Estimated by a model fitted to DFT

ML-predicted HSE06 predicts that a nearest-neighbor pair of interstitial H and interstitial Fe in α-quartz SiO2 has a binding energy in the neutral charge state of 1.67 eV.

estimated HSE06 predicts that a fluorine atom occupying a nitrogen site next to interstitial lithium in bulk hexagonal BN has a binding energy for F_N(+2) + Li_i(+1) → F_N–Li_i(+3) of -2.23 eV.

estimated HSE06 predicts that a single Y atom replacing Ga immediately neighbouring the N_i defect in wurtzite GaN (remark: shallow levels aren't counted) has a position of the +3/+2 level above the VBM of 0.09 eV.

estimated HSE06 gives a nearest-neighbor pair of a Sn_Al substitution and N replacing an O atom in α-Al2O3 (remark: shallow levels aren't counted) a ε(0/-2) above the valence band maximum of 6.64 eV.

ML-estimated HSE06 gives phosphorus replacing an oxygen atom beside phosphorus replacing a hafnium atom in HfO2 (space group Pca21) an energy released by the reaction P_Hf(+1) + P_O(+1) → P_Hf–P_O(+2) of 1.9 eV.

ML-estimated r2SCAN gives mobile interstitial Ru in the 0 charge state in In0.5Ga0.5As, with In and Ga in alternate (001) planes (the real alloy is mostly random) a diffusion barrier of 0.71 eV.

estimated HSE06 predicts that the nearest-neighbour configuration of a single Co interstitial and the C monovacancy in diamond (C) has a fixed-charge binding energy for v_C(-1) + Co_i(0) → v_C–Co_i(-1) of 6.93 eV.

ML-HSE06 predicts that W_i in the +1 charge state in 4H-SiC has a long-range migration barrier of 2.64 eV.

ML-predicted HSE06 predicts that a nearest-neighbor pair of a Li interstitial and Y in place of one Al atom in wurtzite AlN has a binding energy (positive if they attract) (Y_Al(0) + Li_i(+1) → Y_Al–Li_i(+1)) of 0.22 eV.

estimated r2SCAN predicts that mobile interstitial Ru in the 0 charge state in Si2N2O (space group Cmc21) (orthorhombic) has a hopping barrier for long-range diffusion of 0.72 eV.

ML-r2SCAN predicts that W(i) with charge +3 in InP (zinc-blende) has a migration barrier of 1.68 eV.

surrogate HSE06 predicts that Be_int(+2) in bixbyite Sc2O3 has a diffusion barrier of 1.87 eV.

ML-estimated HSE06 gives substitutional Y on the Al site immediately neighbouring a single Al vacancy in rhombohedral LaAlO3 a binding energy (attraction positive) for Y_Al(0) + v_Al(-1) → Y_Al–v_Al(-1) of 0.51 eV.

ML-r2SCAN predicts that the Sr_Ni–V_Ni complex in fcc Ni has a kinetic barrier to long-range diffusion of 1.78 eV.

ML-predicted HSE06 gives Be on Ga's site next to K on Ga's site in zinc-blende GaAs (space group F-43m) a binding energy with the Fermi level at mid-gap of 0.07 eV.

ML-HSE06 gives N migration by the interstitial mechanism in HfSiO4 (space group I41/amd) (zircon-type, charge -1) a long-range migration barrier of 1.35 eV.

ML-HSE06 predicts that a Fe atom occupying a Si site next to Pd substituting for Si in diamond cubic Si has a binding energy (Fermi level at the conduction band's bottom) of 0.86 eV.

estimated HSE06 predicts that a complex of the Co interstitial and a single Cd atom replacing Hf at nearest-neighbour separation in HfZrO4 (space group Pc) (an ordered alloy) has a pair binding energy for a Fermi level at mid-gap of 1.21 eV.

ML-estimated HSE06 gives C migration by the interstitial mechanism in Si3N4 (space group P63/m) (β-phase, charge -2) an energy barrier for diffusion (excluding formation) of 1.23 eV.

ML-r2SCAN predicts that O_Ru bound to a nearest-neighbour Ru vacancy in Ru (hcp) has a diffusion barrier of 1.53 eV.

ML-estimated HSE06 predicts that a complex of a F_O substitution and a K_i interstitial in monoclinic Ga2O3 has an equilibrium binding energy at the host's own trapped hole's level of -0.36 eV.

ML-HSE06 predicts that F on O's site next to S on O's site in anatase TiO2 has a E_B (neutral) of 0.09 eV.

ML-predicted HSE06 gives In occupying one Zr site paired with Ti substituting for Zr at nearest-neighbour distance in monoclinic ZrO2 (space group P21/c) a complex binding energy with E_F at the conduction band's bottom of -0.23 eV.

ML-predicted HSE06 predicts that a complex of As on the Zn site and substitutional K on the In sublattice in InGaZnO4 (space group P2/m) (an ordered alloy) has a binding energy (attraction positive) for As_Zn(+3) + K_In(-1) → As_Zn–K_In(+2) of 1.28 eV.

ML-predicted r2SCAN predicts that C in interstitial configuration carrying total charge -2 in Y3Al5O12 (garnet) has a migration enthalpy of 1.33 eV.

ML-predicted HSE06 predicts that F substituting for O paired with the Cl interstitial at nearest-neighbour distance in tetragonal SnO has a neutral-state association energy of 1.02 eV.

ML-HSE06 predicts that Ti in interstitial configuration with charge +1 in zinc-blende ZnS has a migration barrier of 1.34 eV.

ML-HSE06 predicts that substitutional As on the O sublattice diffusing with a O vacancy, q = +3 in zircon, ZrSiO4 has a hopping barrier for long-range diffusion of 2.61 eV.

estimated HSE06 predicts that a nearest-neighbor pair of a N interstitial and O on the Zn site in wurtzite ZnO has a complex binding energy with E_F at mid-gap of 2.89 eV.

ML-HSE06 predicts that the Te_As-Ti_Al pair in zinc-blende AlAs has a binding energy (positive if they attract) (Te_As(+1) + Ti_Al(0) → Te_As–Ti_Al(+1)) of 0.27 eV.